Crystal	Symmetry	Theory	Average sound velocity [km/s]
Sc3CuSi2	Pnma	ML-r²SCAN+rVV10	4.4